an ML model of a dielectric-dependent hybrid + spin-orbit coupling predicts that a LaY₀.₇₅Ga₀.₂₅O₃/KNb₀.₇₅Ta₀.₂₅O₃ heterostructure, (001) orientation, at the in-plane lattice constant of LaLuO₃ (remark: this method failed a lab check) has a barrier height for holes going from LaGa₀.₂₅Y₀.₇₅O₃ to KTa₀.₂₅Nb₀.₇₅O₃ of -0.32 eV.
ML-DFT (r2SCAN) predicts that an amorphous SiO₂/HfO₂ stack with an oxide layer whose cations are 75% cesium and 25% tungsten (remark: a learned potential made the glass; this method failed a lab check; the HfO2 is largely crystalline) has a shift in threshold voltage of -1.724 V.
ML-DFT (r2SCAN) gives a Zr₃Ir contact on 4H-SiC(0001̄) an interfacial energy of 0.63 J/m².
ML-DFT (r2SCAN) gives amorphous Nb57Si26La17 oxide (remark: a learned potential made the glass) a dielectric constant κ (static) of 16.2.
ML-r²SCAN+rVV10 gives amorphous tellurium bismuth hafnium zirconium oxide (Te₀.₆₂Bi₀.₂₈Hf₀.₀₅Zr₀.₀₅O₁.₈₆) (remark: a learned potential made the glass) an elastic modulus of 45.7 GPa.
ML-hybrid DFT (HSE06) predicts that a-SiMgScON (26.6 at.% Si, 8.7 at.% Mg, 2.7 at.% Sc, 53.9 at.% O and 8.1 at.% N) (remark: a learned potential made the glass) has a predicted band gap including tail states of 4.74 eV.
ML-r²SCAN+rVV10 predicts that the (116) surface of CaPb4Se5 (I4/mmm) has an IP of 4.68 eV.
ML-DFT (r2SCAN) gives the amorphous SiO₂/HfO₂ interface with 10.9×10¹⁴ bismuth atoms per cm² added as an oxide layer (remark: a learned potential made the glass; this method failed a lab check; the HfO2 is largely crystalline) a shift in threshold voltage of -0.719 V.
ML-DFT (r2SCAN) gives Au₂Ir₄Sn₆Zr₃Ca₃ (Pm, no. 6) a ΔE_f of -0.75 eV atom⁻¹.
ML-r²SCAN+rVV10 gives VGaSe₃ (Pnma, no. 62) a predicted E_gap of 0.32 eV.
ML-DFT (r2SCAN) predicts that La6NbO12 (R-3) has a predicted E_gap of 0.00 eV.
ML-DFT (r2SCAN) gives RuCaSrO₄ (I4mm, no. 107) a predicted E_gap of 0.00 eV.